## potassium lithium silver bromide K₅Li₁₅Ag₄Br₂₄ (P2₁)
ML-r2SCAN shifted to the HSE06 gap results
RI at 589 nm: 1.78

## RbMoOCl₄ (C2/m)
ML-r2SCAN+U+rVV10 shifted to the HSE06 gap results
RI at 589 nm: 2.13

## potassium zinc tin arsenide K₂Zn₇Sn₂As₈ (P3m1)
ML-r2SCAN+rVV10 shifted to the HSE06 gap results
RI at 589 nm: 3.83

## calcium yttrium sulfide CaY₂S₄ (I4̄m2)
ML-r2SCAN+rVV10 shifted to the HSE06 gap results
RI at 589 nm: 2.59